Machine-learning estimates, not calculations

Task: estimate the surrogate HSE06 hybrid DFT result for Cu on La's site next to Li on Al's site in rhombohedral LaAlO3 [R-3c] (remark: shallow levels aren't counted).
Answer: transition level above valence band (+2/+1) 0.14 eV

Q: What does estimated HSE06 hybrid DFT give for diffusion of interstitial S in rutile germania [P42/mnm, tetragonal] (net charge 0)?
A: The migration barrier is 0.82 eV.

Task: estimate the ML-estimated HSE06 hybrid DFT result for the Be(In)–O(i) complex in bixbyite indium(III) oxide [Ia-3, cubic].
Answer: binding energy (positive if they attract) (Be_In(-1) + O_i(0) → Be_In–O_i(-1)) 0.8 eV

Q: What does ML-HSE06 hybrid DFT give for La migration by the vacancy mechanism in SiC [P63mc] (4H, on C's site, paired with a vacancy of C, charge -2)?
A: The migration barrier is 4.43 eV.

Task: estimate the estimated HSE06 hybrid DFT result for the Sn(Mg)–V(O) complex in magnesium oxide (MgO) [Fm-3m, cubic].
Answer: binding energy (positive if they attract) (Sn_Mg(-1) + v_O(0) + e⁻ → Sn_Mg–v_O(-2)) 2.04 eV

Q: What does ML-predicted HSE06 hybrid DFT give for the F(i)–Li(i) complex in corundum (aluminum oxide)?
A: The binding energy (positive if they attract) (between neutral defects) is 7.07 eV.

Task: estimate the ML-estimated HSE06 hybrid DFT result for the Be(i)–Fe(i) complex in monoclinic hafnia [P21/c, monoclinic] (remark: shallow levels aren't counted).
Answer: transition level above valence band (+4/+3) 2.01 eV

Task: estimate the ML-predicted HSE06 hybrid DFT result for the Ca(Al)–N(i) complex in 2H-aluminum nitride.
Answer: binding energy (positive if they attract) (Ca_Al(-1) + N_i(-3) → Ca_Al–N_i(-4)) -0.8 eV

Task: estimate the surrogate HSE06 hybrid DFT result for the B(N)–Fe(B) complex in hexagonal boron nitride (remark: shallow levels aren't counted).
Answer: transition level below conduction band (-1/-2) 0.62 eV

Q: What does ML-estimated HSE06 hybrid DFT give for diffusion of interstitial Re in ordered zinc-blende Si0.5Ge0.5 [F-43m, cubic] (singly positive)?
A: The migration barrier is 1.54 eV.

Q: What does surrogate HSE06 hybrid DFT give for the V(In)–F(i) complex in zinc-blende indium phosphide [F-43m, cubic] (remark: shallow levels aren't counted)?
A: The transition level above valence band (-1/-2) is 0.89 eV.

Q: What does ML-predicted HSE06 hybrid DFT give for C on Si's site next to interstitial Li in alpha-quartz SiO2 [P3221]?
A: The binding energy (positive if they attract) (Fermi level at the conduction band's bottom) is 2.07 eV.

Task: estimate the ML-estimated HSE06 hybrid DFT result for Ba on Zr's site next to C on O's site in monoclinic ZrO2 [P21/c] (remark: shallow levels aren't counted).
Answer: transition level above valence band (+2/-1) 3.34 eV

Task: estimate the estimated HSE06 hybrid DFT result for the Mo(Ca)–Ni(i) complex in cubic calcium fluoride.
Answer: binding energy (positive if they attract) (Mo_Ca(+2) + Ni_i(+1) → Mo_Ca–Ni_i(+3)) -0.62 eV

Q: What does estimated r2SCAN meta-GGA give for V(Si)-mediated Al(Si) diffusion in C54 titanium disilicide [Fddd, orthorhombic]?
A: The migration barrier is 1.06 eV.

Q: What does estimated HSE06 hybrid DFT give for the Al(Hf)–Y(Hf) complex in zircon-type hafnium silicate?
A: The binding energy (positive if they attract) (Al_Hf(0) + Y_Hf(-1) → Al_Hf–Y_Hf(-1)) is 0.23 eV.

Q: What does surrogate HSE06 hybrid DFT give for the V(Ga)–N(i) complex in wurtzite gallium nitride?
A: The binding energy (positive if they attract) (v_Ga(-1) + N_i(+1) → v_Ga–N_i(0)) is 4.23 eV.

Q: What does ML-predicted HSE06 hybrid DFT give for the Sc(Ce)–Si(Ce) complex in ceria (cerium dioxide) [Fm-3m, cubic] (remark: shallow levels aren't counted)?
A: The transition level above valence band (+2/+1) is 0.76 eV.

Task: estimate the surrogate HSE06 hybrid DFT result for the Na(In)–Si(In) complex in CuAu-type In0.5Ga0.5As (ordered alloy).
Answer: binding energy (positive if they attract) (Na_In(-2) + Si_In(+1) → Na_In–Si_In(-1)) 0.65 eV

Q: What does ML-estimated HSE06 hybrid DFT give for Fe on Sr's site next to a vacancy of Sr in tetragonal SrTiO3 [I4/mcm]?
A: The binding energy (positive if they attract) (Fe_Sr(+1) + v_Sr(0) → Fe_Sr–v_Sr(+1)) is 0.18 eV.

Task: estimate the estimated HSE06 hybrid DFT result for the Cu(Ga)–Cl(i) complex in ZB gallium arsenide.
Answer: binding energy (positive if they attract) (Cu_Ga(-2) + Cl_i(+1) → Cu_Ga–Cl_i(-1)) 1.13 eV

Q: What does estimated HSE06 hybrid DFT give for the Ga(Ti)–Na(Ti) complex in rutile titanium dioxide [P42/mnm, tetragonal] (remark: shallow levels aren't counted)?
A: The transition level above valence band (0/-1) is 0.4 eV.

Q: What does estimated HSE06 hybrid DFT give for V(Cd)-mediated Nb(Cd) diffusion in zinc-blende cadmium telluride [F-43m, cubic] (singly negative)?
A: The migration barrier is 1.57 eV.

Q: What does surrogate r2SCAN meta-GGA give for Ni migration by the interstitial mechanism in BAs [F-43m] (zinc-blende, charge +1)?
A: The migration barrier is 1.1 eV.